ML estimates for known or invented materials

Calculations on a neutral N-site vacancy (V(N)) in hexagonal Ca3Hf2Te4Au4N2 (space group #194) (N-rich) with ML-r2SCAN yield an E_form of 3.5 eV.
With ML-r2SCAN, we obtain for a neutral Sr vacancy in Sr2NiPt (space group Amm2) (Sr-rich) an E_form of 2.3 eV.
Calculations on a neutral Sc-site vacancy (V(Sc)) in tetragonal ScAu2 (space group #139) (Sc-rich) with ML-r2SCAN yield an E_form of 3.7 eV.
With ML-r2SCAN, we obtain for a neutral C vacancy in Sc6Mg2C (space group Fm-3m) (C-rich) an E_form of 2.3 eV.
With ML-r2SCAN+U, we obtain for a neutral O-site vacancy (V(O)) in tetragonal Sr8Cd8O23 (space group #107) (O-rich) an E_form of -0.3 eV.
Calculations on a neutral Al-site vacancy (V(Al)) in trigonal CaAl2C2 (space group #164) (Al-rich) with ML-r2SCAN yield an E_form of 4.8 eV.
Calculations on a neutral vanadium-site vacancy (v(V)) in tetragonal TiV2O6 (space group #84) (V-rich) with ML-r2SCAN yield an E_form of 6.3 eV.
Calculations on a neutral Fe-site vacancy (V(Fe)) in monoclinic MnFeSb4O12 (space group #5) (Fe-rich) with ML-r2SCAN+U yield an E_form of 3.3 eV.
Calculations on a neutral S-site vacancy (V(S)) in stannite copper iron tin sulfide (S-rich) with ML-r2SCAN yield an E_form of 2.1 eV.
With ML-r2SCAN, we obtain for a neutral O-site vacancy (V(O)) in tetragonal NiAsO4 (space group #109) (O-rich) an E_form of 1.2 eV.
With ML-r2SCAN, we obtain for a neutral S-site vacancy (V(S)) in orthorhombic MgGaBS4 (space group #62) (S-rich) an E_form of 2.7 eV.
With ML-r2SCAN, we obtain for a neutral Ti-site vacancy (V(Ti)) in rhombohedral NiTi3O6 (space group #148) (Ti-rich) an E_form of 3.4 eV.